# Properties predicted by machine learning for possibly hypothetical materials

Crystal & Method & Remark & Work of interfacial separation [J/m2] \\
\hline
HfSiO$_4$(100)/CuGaS$_2$(110) junction & ML-r²SCAN+rVV10 & this method failed a lab check & 0.77 \\